Formula  Space group  Theory  Result
Ti4Ru3Ga  P4/mmm  ML-r²SCAN  interband contribution to ε2 at 0.75 eV 37.1
AgCa3Li4O12  C2  ML-r2SCAN and HSE06  maximum longitudinal piezoelectric modulus e 0.21 C m⁻²
Ca3Co2V3S12  C2/c  ML-r2SCAN+U  μ0M 0.068 T
Ru6ZrY5  Immm  ML-r²SCAN  transverse elastic wave velocity vt 2.59 km s⁻¹
V2SrO2F8  C2/m  ML-r2SCAN+rVV10  B 32 GPa
RhFeCo2O6  R3  ML-r2SCAN+U  AU 0.187
AlBa2O3Cl  Pccn  ML-r2SCAN+U  specific heat capacity at constant volume cV (T = 298 K) 0.378 J/(g K)
SnAlFe4  C2/m  ML-r²SCAN  Debye temperature 402 K